1. CsFrAuN (space group #11): ML-r2SCAN+rVV10 shifted to the HSE06 gap direct-transition absorption onset at α = 10 × 10⁴ cm⁻¹ 2.1 eV
2. Ba3GeCl8 (space group I4/mmm): ML-r2SCAN+rVV10 shifted to the HSE06 gap direct-transition absorption onset at α = 10 × 10⁴ cm⁻¹ 5.2 eV
3. NaScBr<sub>4</sub> (space group #10): ML-r2SCAN+rVV10 shifted to the HSE06 gap direct-transition absorption onset at α = 10 × 10⁴ cm⁻¹ 4.3 eV
4. germanium tetrafluoride (GeF<sub>4</sub>) (space group #139): ML-r2SCAN+rVV10 shifted to the HSE06 gap direct-transition absorption onset at α = 10 × 10⁴ cm⁻¹ 7.9 eV
5. KAgTiS<sub>3</sub> (space group #63): ML-r2SCAN+rVV10 shifted to the HSE06 gap direct-transition absorption onset at α = 10 × 10⁴ cm⁻¹ 1.9 eV
6. CaMn<sub>2</sub>F<sub>6</sub> (space group #162): ML-r2SCAN+rVV10 shifted to the HSE06 gap direct-transition absorption onset at α = 10 × 10⁴ cm⁻¹ 8.3 eV
7. FrRb<sub>3</sub>H<sub>4</sub> (space group #139): ML-r2SCAN+rVV10 shifted to the HSE06 gap direct-transition absorption onset at α = 10 × 10⁴ cm⁻¹ 4.0 eV
8. C<sub>8</sub>Rb<sub>9</sub>NO (space group #2): ML-r2SCAN+rVV10 shifted to the HSE06 gap direct-transition absorption onset at α = 10 × 10⁴ cm⁻¹ 3.2 eV
9. Na<sub>3</sub>Pb<sub>2</sub>NpSe<sub>6</sub> (space group #12): ML-r2SCAN shifted to the HSE06 gap direct-transition absorption onset at α = 10 × 10⁴ cm⁻¹ 1.4 eV
10. strontium orthogermanate (Sr<sub>2</sub>GeO<sub>4</sub>) (space group #14): ML-r2SCAN+rVV10 shifted to the HSE06 gap direct-transition absorption onset at α = 10 × 10⁴ cm⁻¹ 6.4 eV
11. Ca<sub>2</sub>Hg<sub>2</sub>TePAuSe<sub>5</sub> (space group #2): ML-r2SCAN+rVV10 shifted to the HSE06 gap direct-transition absorption onset at α = 10 × 10⁴ cm⁻¹ 2.1 eV
12. Sr<sub>2</sub>AgSb (space group #225): ML-r2SCAN+rVV10 shifted to the HSE06 gap direct-transition absorption onset at α = 10 × 10⁴ cm⁻¹ 0.6 eV
13. Ga<sub>5</sub>H<sub>7</sub>N<sub>3</sub>S (space group #14): ML-r2SCAN+rVV10 shifted to the HSE06 gap direct-transition absorption onset at α = 10 × 10⁴ cm⁻¹ 4.3 eV
14. LaCuTe<sub>2</sub> (space group #62): ML-r2SCAN shifted to the HSE06 gap direct-transition absorption onset at α = 10 × 10⁴ cm⁻¹ 2.1 eV
15. SnZnTe<sub>2</sub> (space group #62): ML-r2SCAN+rVV10 shifted to the HSE06 gap direct-transition absorption onset at α = 10 × 10⁴ cm⁻¹ 1.9 eV
16. Ni<sub>3</sub>Cr<sub>2</sub>(SeO<sub>3</sub>)<sub>6</sub> (space group #14): ML-r2SCAN shifted to the HSE06 gap direct-transition absorption onset at α = 10 × 10⁴ cm⁻¹ 5.0 eV